Machine-learning estimates for possibly hypothetical materials (not calculations).

Calculations on tetragonal MoCu4 in I4/m, #87 with ML-r2SCAN meta-GGA yield a room-temperature resistivity of 16 μΩ·cm.
Calculations on La2Sn13Ir9Pd3Pt in C2/m with ML-r2SCAN meta-GGA yield a room-temperature resistivity of 45 μΩ·cm.
With ML-r2SCAN meta-GGA, we obtain for orthorhombic Gd2Co2C3N in Amm2, #38 a room-temperature resistivity of 66 μΩ·cm.
With ML-r2SCAN meta-GGA, we obtain for hexagonal TiMn2GaC2 in P63/mmc, #194 a room-temperature resistivity of 44 μΩ·cm.
Calculations on Zr4SiPt2 in Cmcm with ML-r2SCAN meta-GGA yield a room-temperature resistivity of 98 μΩ·cm.
With ML-DFT (PBEsol), we obtain for rhombohedral LiBa2Rh in R3m, #160 a room-temperature resistivity of 45 μΩ·cm.
With ML-r2SCAN meta-GGA, we obtain for orthorhombic Ca2Cu2Zn in Immm, #71 a room-temperature resistivity of 13 μΩ·cm.
Calculations on Hf3Ta2B6 in I4/mmm with ML-PBEsol+SOC yield a room-temperature resistivity of 16 μΩ·cm.
Calculations on TmAu2Sn in P63/mmc with ML-r2SCAN meta-GGA yield a room-temperature resistivity of 29 μΩ·cm.
Calculations on tetragonal Co2MoAl in P4/mmm, #123 with ML-r2SCAN meta-GGA yield a room-temperature resistivity of 12 μΩ·cm.
With ML-r2SCAN meta-GGA, we obtain for orthorhombic FeCo2Pt5 in Pbam, #55 a room-temperature resistivity of 9 μΩ·cm.
Calculations on tetragonal LiRhPb4 in I4/mcm, #140 with ML-r2SCAN meta-GGA yield a room-temperature resistivity of 59 μΩ·cm.
With ML-r2SCAN meta-GGA, we obtain for orthorhombic Zr2Pt3Si4 in Cmce, #64 a room-temperature resistivity of 56 μΩ·cm.
With ML-r2SCAN meta-GGA, we obtain for Cu3IrO5 in P-1 a room-temperature resistivity of 76 μΩ·cm.
Calculations on tetragonal TiRhSc5 in P4/mmm, #123 with ML-r2SCAN meta-GGA yield a room-temperature resistivity of 115 μΩ·cm.
Calculations on orthorhombic Sc6Ta5Si6C7 in Cmcm, #63 with ML-r2SCAN meta-GGA yield a room-temperature resistivity of 54 μΩ·cm.